Task: estimate the ML-r2SCAN+U result for Ca2MnCr2GaO8 (C2/c).
Answer: below-gap reflectance 0.14

Task: estimate the ML-HSE06 result for CsNaCdS2 (I-4m2).
Answer: below-gap reflectance 0.12